Estimates for ideal, clean interfaces

Within ML-predicted r²SCAN+rVV10, Immm V3B4(110) on P-3m1 MgI2(0001) (remark: this method failed a lab check: work of separation) is found to have a work of separation of 0.32 J/m².

La(001) in contact with β-gallia-type Al2O3(100) was studied in ML-predicted r²SCAN+rVV10 (remark: this method failed a lab check: a work of adhesion's change between two substrates), where its work of separation equals 0.59 J/m².

P4/mmm MnGa(001) on F-43m ZnSe(100) was studied in ML-predicted r²SCAN+rVV10 (remark: this method failed a lab check: work of separation), where its work of separation equals 1.71 J/m².

oP10-CrB4(101) on a CuAu-type NbIr(100) substrate was studied in ML-predicted r²SCAN+rVV10, where its work of separation equals 4.14 J/m².

tetragonal PrSF(001) on a TiO2(112) [I4_1/amd] substrate was studied in ML-predicted r²SCAN+rVV10, where its work of separation equals 1.07 J/m².

hexagonal YCu5(0001) on a hexagonal Y5Ge3(10-10) substrate was studied in ML-predicted r²SCAN+rVV10, where its work of separation equals 2.64 J/m².

Within ML-predicted r²SCAN+rVV10, Pm-3m YbHg(110) on Fm-3m Ag(111) is found to have a work of separation of 2.05 J/m².

Within ML-predicted r²SCAN+rVV10, γ-Ni(110) on an orthorhombic perovskite NdGaO3(001) substrate (remark: this method failed a lab check: work of separation) is found to have a work of separation of 2 J/m².

Within ML-predicted r²SCAN+rVV10, hexagonal Hf2S(10-12) on a trigonal Li2ZrF6(10-10) substrate (remark: this method failed a lab check: work of separation) is found to have a work of separation of 0.74 J/m².

Within ML-predicted r²SCAN+rVV10, P63/mmc RhTe(10-11) on Fm-3m PbTe(111) (remark: this method failed a lab check: work of separation) is found to have a work of separation of 0.44 J/m².

cubic ThO2(110) on a cubic SiC2N4(110) substrate was studied in ML-predicted r²SCAN+rVV10, where its work of separation equals 0.65 J/m².

Within ML-predicted r²SCAN+rVV10, B2 SmRh(111) on a trigonal CaMg2As2(10-11) substrate (remark: this method failed a lab check: work of separation) is found to have a work of separation of 1.75 J/m².

orthorhombic SrH2(100) on a rhombohedral Ag3AsSe3(11-20) substrate was studied in ML-predicted r²SCAN+rVV10, where its work of separation equals 0.91 J/m².

Within ML-predicted r²SCAN+rVV10, half-Heusler ZrCoBi(100) on a cubic MgRh2O4(100) substrate is found to have a work of separation of 3.86 J/m².

Within ML-predicted r²SCAN+rVV10, cubic CoSi(100) on a γ-Ni(100) substrate is found to have a work of separation of 3.99 J/m².

Within ML-predicted r²SCAN+rVV10, P6422 TaSi2(0001) on P-3m1 SrZn2As2(0001) (remark: this method failed a lab check: work of separation) is found to have a work of separation of 1.61 J/m².